These calculated values have been blurred a little, so none is exact.

Note on B in place of Ge or Si at the interface of Ge on Si0.25Ge0.75(001) (1.59×10¹⁴ per cm²) (remark: the alloy is an ordered stand-in): energy change on moving the dopant from the main interface site to the Ge site in the sixth atomic layer on the Si0.25Ge0.75 side with approximate r²SCAN is 0.10 eV.
At the approximate r²SCAN level, the energy of the Si-site substitutional defect in the first atomic layer on the Si0.75Ge0.25 side, relative to the primary interface site for Ga_Ge or Ga_Si at the Si0.75Ge0.25/Si(110) interface (1.19×10¹⁴/cm²) (remark: the alloy is an ordered stand-in) is about 0.00 eV.
Approximate r²SCAN puts the energy with respect to the main interfacial site when replacing Si in the silicon interior for Be in place of Ge or Si at the interface of Ge on Si(111) (1.95×10¹⁴ per cm²) at 1.18 eV.
The approximate HSE06 number for the ΔE (main interface site → interfacial interstitial site) of Al0.5Ga0.5As on GaAs(001) with Cu incorporated interstitially at the interface (1.56×10¹⁴/cm²) is about 0.0 eV.
Next is In_Ge or In_Si at the Si0.5Ge0.5/Si(111) interface (1.95×10¹⁴/cm²) (remark: the alloy is an ordered stand-in), where approximate r²SCAN puts the E_rel (Si site, Si0.5Ge0.5 atomic layer 2, main interface site = 0) at 0.00 eV.
The short answer is that the approximate r²SCAN energy at the substitutional site in the third Ge atomic layer relative to the main interface site for the Si0.5Ge0.5/Ge(001) heterojunction with an interfacial Ge or Si atom replaced by Al (1.55×10¹⁴/cm²) (remark: the alloy is an ordered stand-in) is about -0.03 eV.
